Values estimated by a neural network for real and hypothetical materials (not first-principles results).

With ML-DFT (r2SCAN), we obtain for TiAgAu4 (Pmmm) an electrical resistivity at 300 K of 19.8 micro-ohm cm.

With ML-hybrid DFT (HSE06), we obtain for In on S's site in SrIn2S4 (Fddd) (remark: further charges may be stable) a (+/0) defect level above the top of the valence band of 2.42 eV.

With ML-DFT (r2SCAN), we obtain for the Vac(O)^0 defect in UNi2TeO8 (Cmcm, #63) (O-rich conditions) a formation enthalpy of 2.33 eV.

With ML-r2SCAN+U, we obtain for KW2SbO8 (Cmcm, #63) an ε_inf of 4.03.

With ML-r2SCAN+rVV10, we obtain for YIF2 (C2/m, #12) a formation energy per atom of -3.50 eV atom⁻¹.

With ML-DFT (r2SCAN), we obtain for Ti3Cu4 (I4/mmm) a shear modulus G of 68 GPa.

Calculations on NaNbO3/LaScO3 on PbHf0.75Sn0.25O3(001) with an ML model of a dielectric-dependent hybrid + SOC (remark: this method failed a lab check) yield a valence band discontinuity ΔE_v (positive if higher in NaNbO3) of 0.35 eV.

With ML-r2SCAN+rVV10, we obtain for a rhombohedral RbNdO2(10-14)/orthorhombic SrSi6N8(100) stack (remark: this method failed a lab check) a work of separation (WoS) of 1.68 J/m2.